Estimated by a model fitted to DFT

formula  symmetry  case  theory  result
C-type Sc2O3  -  complex of interstitial F and an extra, interstitial N atom  estimated HSE06  energy gain upon F_i(-1) + N_i(-2) → F_i–N_i(-3) -0.17 eV
InGaZnO4  P2/m  nearest-neighbor pair of interstitial Li and Mn substituting for Ga, an ordered alloy  ML-HSE06  binding energy of the +3 complex -0.64 eV
wurtzite GaN  -  complex of hafnium in place of one gallium atom and manganese in place of one gallium atom  surrogate HSE06  Fermi-level-dependent binding energy at mid-gap 0.62 eV
cubic diamond (C)  -  Li_C substitution beside Ag at a C site  ML-HSE06  stabilization energy of the pair in Ag_C(+1) + Li_C(0) → Ag_C–Li_C(+1) 8.17 eV
fluorite CeO2  -  nearest-neighbor pair of the O vacancy and Zr on the Ce site  ML-estimated HSE06  fixed-charge binding energy for Zr_Ce(0) + v_O(+2) → Zr_Ce–v_O(+2) 0.44 eV
HfZrO4  Pc  Ti_Hf-Mn_i complex, an ordered alloy  ML-estimated HSE06  energy released by the reaction Ti_Hf(-2) + Mn_i(-1) → Ti_Hf–Mn_i(-3) 0.22 eV
monoclinic HfO2  P21/c  complex of an extra, interstitial N atom and an extra, interstitial N atom  surrogate HSE06  binding energy of the pair in charge state -6 -1.05 eV
silicon  -  1NN complex of Ti at a site normally held by Si with a single Si vacancy  ML-estimated HSE06  binding energy of the -2 complex 1.43 eV